## copper(001)/calcium fluoride (110) interface
ML-r2SCAN+rVV10 results
remark: this method failed a lab check
W_sep: 0.5 J/m^2

## tungsten(110)/zinc gallate (001) interface
ML-r2SCAN+rVV10 results
remark: this method failed a lab check
W_sep: 1.7 J/m^2

## Ni(111) on MoB(110) (α-MoB structure)
ML-r2SCAN+rVV10 results
remark: this method failed a lab check
W_sep: 4.3 J/m^2

## Au(111) on Ti-ended Ti2AlC(0001) (211 MAX structure)
ML-r2SCAN+rVV10 results
remark: this method failed a lab check
W_sep: 4.4 J/m^2

## Ru(0001) on LaInO3(001) (orthorhombic perovskite structure)
ML-r2SCAN+rVV10 results
remark: this method failed a lab check
W_sep: 2.1 J/m^2

## chromium(110)/scandium disilicate (111) interface
ML-r2SCAN+rVV10 results
remark: this method failed a lab check
W_sep: 1.7 J/m^2

## CuZn(110)/bismuth oxide (010) interface
ML-r2SCAN+rVV10 results
remark: this method failed a lab check
W_sep: 0.6 J/m^2

## palladium(001)/W-terminated ditungsten boride (001) interface
ML-r2SCAN+rVV10 results
remark: this method failed a lab check
W_sep: 5.6 J/m^2

## platinum(001)/Co-terminated cobalt monosilicide (111) interface
ML-r2SCAN+rVV10 results
remark: this method failed a lab check
W_sep: 4.3 J/m^2

## zinc(0001)/molybdenum disilicide (001) interface
ML-r2SCAN+rVV10 results
remark: this method failed a lab check
W_sep: 1.8 J/m^2

## iridium(111)/Sn-terminated titanium tin carbide (0001) interface
ML-r2SCAN+rVV10 results
remark: this method failed a lab check
W_sep: 3.4 J/m^2

## Au(001) on Ti-ended Ti2SC(0001) (211 MAX structure)
ML-r2SCAN+rVV10 results
remark: this method failed a lab check
W_sep: 4.3 J/m^2

## Fe(110) on N-ended Ta2N(−12−11) (ε-Fe2N structure)
ML-r2SCAN+rVV10 results
remark: this method failed a lab check
W_sep: 3.8 J/m^2

## calcium(111)/diplatinum silicide (101) interface
ML-r2SCAN+rVV10 results
remark: this method failed a lab check
W_sep: 2.8 J/m^2

## chromium(110)/Zr-terminated strontium zirconate (101) interface
ML-r2SCAN+rVV10 results
remark: this method failed a lab check
W_sep: 1.8 J/m^2

## beryllium(0001)/bixbyite-type indium oxide (110) interface
ML-r2SCAN+rVV10 results
remark: this method failed a lab check
W_sep: 1.9 J/m^2

## Fe(110) on VC(110) (rock salt structure)
ML-r2SCAN+rVV10 results
remark: this method failed a lab check
W_sep: 5.1 J/m^2

## CuZn(110) on TiAl-ended Ti3AlN(111) (antiperovskite structure)
ML-r2SCAN+rVV10 results
remark: this method failed a lab check
W_sep: 3.7 J/m^2

## Au(111) on PtSi(111) (MnP structure)
ML-r2SCAN+rVV10 results
remark: this method failed a lab check
W_sep: 2.3 J/m^2

## Pt(001) on La-ended La2SiO5(010) (X1 oxyorthosilicate structure)
ML-r2SCAN+rVV10 results
remark: this method failed a lab check
W_sep: 1.2 J/m^2

## potassium(110)/lithium chloride (001) interface
ML-r2SCAN+rVV10 results
remark: this method failed a lab check
W_sep: 0.2 J/m^2

## sodium(110)/magnesium fluoride (110) interface
ML-r2SCAN+rVV10 results
remark: this method failed a lab check
W_sep: 0.5 J/m^2

## aluminum(001)/tungsten trioxide (010) interface
ML-r2SCAN+rVV10 results
remark: this method failed a lab check
W_sep: 1.5 J/m^2

## chromium(110)/dimolybdenum nitride (100) interface
ML-r2SCAN+rVV10 results
remark: this method failed a lab check
W_sep: 3.9 J/m^2